All results below come from a machine-learned surrogate that estimates what the named method would give; none is a calculation or measurement. Some random noise has been added.

[ML-estimated HSE] The pair binding energy for neutral pair from neutral constituents (energy released on pairing) for a complex of an In dopant on a B site and a Zr dopant on a B site in c-BN is about -0.1 eV.
We report the ML-estimated r²SCAN segregation energy (final minus initial energy as the dopant leaves the semiconductor interior for the best interface site) for interstitial hydrogen at the buried interface of Y2Au-covered Si(110) (remark: an idealized interface) as -2.28 eV.
Q: What is the ML-estimated r²SCAN interface segregation energy (referenced to the dopant inside the semiconductor, negative if the best interface site attracts it) for an extra nitrogen atom between lattice sites at the interface of Ga on Si(111) (remark: an idealized interface)? A: -0.70 eV.
ML-estimated HSE pairing energy for neutral pair from neutral constituents (isolated defects minus complex) for Nb on Si's site next to interstitial F in diamond cubic Si (Fd-3m): 2.2 eV.
Q: What is the ML-estimated r2SCAN+rVV10 relaxed work of separation (cost per unit area of detaching the film, with the impurity on the more favourable face) for C-ended ζ-Fe2N-type W2C(110) covered first with 12.5 chromium atoms per square nanometre and then with Sb(0001) (remark: this method has passed no lab check, and failed one on pairs that react)? A: about 2.4 J m⁻².
For reference, the ML-estimated HSE sequential binding energy (energy with which the preformed neutral cluster holds one further neutral interstitial) for the complex formed when a single fluorine interstitial joins the dopant-decorated vacancy Be2V in silicon (Si) is 3.3 eV.
Q: What is the ML-estimated r²SCAN interfacial segregation energy (energy at the preferred interface site, taking the semiconductor interior as zero) for substitutional sulfur on the Ge site at the interface between Mo3Ge (A15) and Ge(110) (remark: an idealized interface)? A: -2.8 eV.
Modelling an interstitial lithium atom in the interfacial region of Ti2AlN/Si(100) (remark: an idealized interface) with ML-estimated r²SCAN, one finds that the energy of segregation (dopant at the optimal interface site minus dopant in the semiconductor) is about -0.59 eV.
